Estimates for ideal, clean interfaces

compound & method & remark & W$_{sep}$ [J m-2] \\
\hline
LaAlO$_{3}$(11$\bar{2}$0) [R$\bar{3}$c] on top of Lu$_{2}$O$_{3}$(110) [Ia$\bar{3}$] & estimated r2SCAN+rVV10 & - & 1.8 \\
P21/m Pt6Si5(001) on P63/mmc Mg(10-10) & estimated r2SCAN+rVV10 & - & 2.7 \\
Ba$_{3}$SnO(110) [Pm$\bar{3}$m] on top of Cs$_{2}$O(10$\bar{1}$4) [R$\bar{3}$m] & estimated r2SCAN+rVV10 & this method failed a lab check: work of separation & 0.6 \\
CaF$_{2}$(111) [Fm$\bar{3}$m] on top of LaNbO$_{4}$(22$\bar{1}$) [C2/c] & estimated r2SCAN+rVV10 & - & 1.3 \\